Estimates, from a fitted model

Columns: ML-estimated optical dielectric constant; ML-estimated Debye temperature Θ_D [kelvin]
TbAlTe₃, 7.9 179
SI, 5.8 117
Sr₂Ca(FO)₂ (I4/mmm, no. 139), 2.80 422
LuZnO3, 3.81 395
NaPrP2O7, 2.79 425
S₀.₈₅Se₀.₁₅, 5.1 172
P1 GaPSSe3, 6.2 217
DyMoClO₄, 3.66 293
Na₀.₈Li₀.₂Cl, 2.42 322
InF, 6.3 194
Zn₀.₈₅Mn₀.₁₅Se, 6.1 252
In₃TaO₇, 4.41 424
BaNdAlP2O9, 2.99 456
HoGdO₃, 4.10 399
RhZn₄P₁₂, 12.3 449
Yb6Sc3TaO16, 3.96 438
Pr1.4Sm0.6O3, 4.34 358
GaHoO₃, 3.76 495
K2Zr3N3F5, 3.50 402
Eu3SiAg8Sn3S15, 6.4 196
Mg3Ti2O7, 3.89 712
Se2Cs, 4.94 122
SrBiAsO₅, 3.78 302
Ga₂FeCoO₆, 4.72 553
GdAl₀.₉₄Ga₀.₀₆S₃, 6.5 322
Tl₇InS₅, 9.3 120
TlDySe₂, 7.8 181
CsTaSiO5, 3.38 383
Al₀.₅₆In₀.₀₃Ga₀.₄₁N₀.₉Sb₀.₁, 5.2 635
FeBr (F4̄3m, no. 216), 4.41 163
K₀.₂Cs₀.₈I, 2.96 122
Cs₂Si₂Pb₂O₇ (P3̄, no. 147), 3.33 231